Within ML-r2SCAN+rVV10 with HSE06 band edges, the Fm-3m RbBr (110)/F-43m InSb (110) interface is found to have a valence band lineup (RbBr measured from InSb) of -3.33 eV.
Within ML-r2SCAN+rVV10 with HSE06 band edges, the C2/c Al2Ge2O7 (11-1)/Fm-3m CsF (110) interface, lattice match 3 is found to have a valence band lineup (Al2Ge2O7 measured from CsF) of 0.00 eV.
P63mc CdBr2(0001) [4H polytype] on F-43m GaAs(100) was studied in ML-r2SCAN+rVV10 with HSE06 band edges, where its valence band lineup (CdBr2 measured from GaAs) equals -3.50 eV.
I41/a CaWO4(001) on R-3m AgScO2(0001) was studied in ML-r2SCAN+rVV10 with HSE06 band edges, where its valence band lineup (CaWO4 measured from AgScO2) equals -4.20 eV.
the I-42d MgSiAs2 (001)/P2_1/m As2S5 (001) interface was studied in ML-r2SCAN+rVV10 with HSE06 band edges, where its valence band lineup (MgSiAs2 measured from As2S5) equals 0.55 eV.
Within ML-r2SCAN+rVV10 with HSE06 band edges, the Fm-3m CeO2 (110)/Amm2 BaTiO3 (100) interface is found to have a valence band lineup (CeO2 measured from BaTiO3) of -0.17 eV.
Within ML-r2SCAN+rVV10 with HSE06 band edges, the I4/mmm Sr3Ti2O7 (001)/C2/c NdNbO4 (010) interface (remark: 4f levels left out) is found to have a valence band lineup (Sr3Ti2O7 measured from NdNbO4) of 1.25 eV.
the R-3m BaTiF6 (11-20)/Pa-3 RuSe2 (100) interface was studied in ML-r2SCAN+rVV10 with HSE06 band edges, where its valence band lineup (BaTiF6 measured from RuSe2) equals -5.01 eV.
the I4/m Ga2Te5 (101)/P-4m2 InGaP2 (100) [zincblende (110)] interface was studied in ML-r2SCAN+rVV10 with HSE06 band edges, where its valence band lineup (Ga2Te5 measured from InGaP2) equals -0.05 eV.
Within ML-r2SCAN+rVV10 with HSE06 band edges, the Fm-3m MgO (100)/P4/nmm LaCuOSe (101) interface is found to have a valence band lineup (MgO measured from LaCuOSe) of -2.27 eV.
Within ML-r2SCAN+rVV10 with HSE06 band edges, the Fm-3m KF (100)/Cmce FeSi2 (010) interface is found to have a valence band lineup (KF measured from FeSi2) of -5.12 eV.
Within ML-r2SCAN+rVV10 with HSE06 band edges, the Fm-3m HoN (100)/Pmn2_1 AgCd2GaS4 (010) interface (remark: 4f levels left out) is found to have a valence band lineup (HoN measured from AgCd2GaS4) of 1.01 eV.
Within ML-r2SCAN+rVV10 with HSE06 band edges, the F-43m GaAs (111)A/P6_322 BaAl2O4 (10-10) interface is found to have a valence band lineup (GaAs measured from BaAl2O4) of 3.54 eV.
Within ML-r2SCAN+rVV10 with HSE06 band edges, the F-43m InAs (110)/F-43m HoAuSn (110) interface (remark: 4f levels left out) is found to have a valence band lineup (InAs measured from HoAuSn) of -0.96 eV.
Within ML-r2SCAN+rVV10 with HSE06 band edges, the R-3m RbTbS2 (10-14)/P6_3mc ZnO (0001)A interface (remark: 4f levels left out) is found to have a valence band lineup (RbTbS2 measured from ZnO) of 0.80 eV.
C2/m Zn2V2O7(021) on Fd-3m Ge(100), fit 2 was studied in ML-r2SCAN+rVV10 with HSE06 band edges, where its valence band lineup (Zn2V2O7 measured from Ge) equals -3.21 eV.
the I-42m Cu2CdGeTe4 (110)/Ia-3 Y2O3 (110) interface was studied in ML-r2SCAN+rVV10 with HSE06 band edges, where its valence band lineup (Cu2CdGeTe4 measured from Y2O3) equals 2.33 eV.
Within ML-r2SCAN+rVV10 with HSE06 band edges, the P-4m2 AlInP2 (112) [zincblende (110)]/Amm2 BaTiO3 (100) interface is found to have a valence band lineup (AlInP2 measured from BaTiO3) of 2.49 eV.
Within ML-r2SCAN+rVV10 with HSE06 band edges, the Fm-3m Mg2Si (110)/P-3m1 La2O3 (0001) interface is found to have a valence band lineup (Mg2Si measured from La2O3) of 3.52 eV.
Within ML-r2SCAN+rVV10 with HSE06 band edges, Fd-3m Si(111) on P-3m1 Tm2O2S(01-11) (remark: 4f levels left out) is found to have a valence band lineup (Si measured from Tm2O2S) of 2.37 eV.
Within ML-r2SCAN+rVV10 with HSE06 band edges, the Pm-3m Ca3PN (110)/I4_1/amd HfSiO4 (101) interface is found to have a valence band lineup (Ca3PN measured from HfSiO4) of 4.15 eV.
Within ML-r2SCAN+rVV10 with HSE06 band edges, the Pnma LaGaO3 (110)/Pca2_1 HfO2 (100) interface is found to have a valence band lineup (LaGaO3 measured from HfO2) of 0.27 eV.
Within ML-r2SCAN+rVV10 with HSE06 band edges, P2/c YTaO4(001) on R-3m RbHoSe2(10-14) (remark: 4f levels left out) is found to have a valence band lineup (YTaO4 measured from RbHoSe2) of -3.26 eV.
the Ibam SiS2 (110)/F-43m AlSb (110) interface was studied in ML-r2SCAN+rVV10 with HSE06 band edges, where its valence band lineup (SiS2 measured from AlSb) equals -2.19 eV.
the I4/mmm CaO2 (001)/R-3 CaPdF6 (01-12) interface was studied in ML-r2SCAN+rVV10 with HSE06 band edges, where its valence band lineup (CaO2 measured from CaPdF6) equals 2.75 eV.
Within ML-r2SCAN+rVV10 with HSE06 band edges, the P6_222 CrSi2 (10-10)/F-43m SiC (110) interface is found to have a valence band lineup (CrSi2 measured from SiC) of 1.27 eV.
the P-3m1 CaMg2N2 (10-11)/Cmcm Ta3N5 (001) interface was studied in ML-r2SCAN+rVV10 with HSE06 band edges, where its valence band lineup (CaMg2N2 measured from Ta3N5) equals 0.34 eV.
Within ML-r2SCAN+rVV10 with HSE06 band edges, Pnma MgB4(001) on F-43m ZnSe(110) is found to have a valence band lineup (MgB4 measured from ZnSe) of 1.83 eV.
the Fm-3m BaTe (100)/Fm-3m KF (100) interface was studied in ML-r2SCAN+rVV10 with HSE06 band edges, where its valence band lineup (BaTe measured from KF) equals 4.98 eV.
the Fm-3m PbS (100)/P4_2/mnm GeO2 (101) interface was studied in ML-r2SCAN+rVV10 with HSE06 band edges, where its valence band lineup (PbS measured from GeO2) equals 3.35 eV.
Within ML-r2SCAN+rVV10 with HSE06 band edges, the Fm-3m BaSe (100)/R-3m Sr2NBr (10-14) interface is found to have a valence band lineup (BaSe measured from Sr2NBr) of -0.81 eV.
Within ML-r2SCAN+rVV10 with HSE06 band edges, the Immm Sr2PdO3 (001)/Fm-3m AgBr (100) interface is found to have a valence band lineup (Sr2PdO3 measured from AgBr) of 0.08 eV.